{"formula": "Pb–Si amorphous alloy (66 at.% Pb and 34 at.% Si)", "xc": "ML-r2SCAN", "remark": "a learned potential made the glass; the modulus is about 15% above a fully relaxed glass's", "Young's modulus (Y) [GPa]": 33}
{"formula": "amorphous B94N6 at 1.775 g/cm³", "xc": "ML-r2SCAN+rVV10", "remark": "a learned potential made the glass", "Young's modulus (Y) [GPa]": 173}
{"formula": "Ni–W–B amorphous alloy (55 at.% Ni, 15 at.% W and 30 at.% B)", "xc": "ML-r2SCAN", "remark": "a learned potential made the glass; the modulus is about 15% above a fully relaxed glass's", "Young's modulus (Y) [GPa]": 184}
{"formula": "amorphous Ge50Sb10Se34S6", "xc": "ML-r2SCAN+rVV10", "remark": "a learned potential made the glass", "Young's modulus (Y) [GPa]": 37}
{"formula": "a-LuSrOx (Lu:Sr = 71:29)", "xc": "ML-r2SCAN+rVV10", "remark": "a learned potential made the glass", "Young's modulus (Y) [GPa]": 91}
{"formula": "a-SiN (atomic ratio Si:N = 37:63, 2.608 g/cm3)", "xc": "ML-r2SCAN+rVV10", "remark": "a learned potential made the glass", "Young's modulus (Y) [GPa]": 285}
{"formula": "amorphous Zr88Pt12 oxide", "xc": "ML-r2SCAN+rVV10", "remark": "a learned potential made the glass", "Young's modulus (Y) [GPa]": 133}
{"formula": "amorphous tellurium lanthanum oxide (La/(Te+La) = 0.24)", "xc": "ML-r2SCAN+rVV10", "remark": "a learned potential made the glass", "Young's modulus (Y) [GPa]": 44}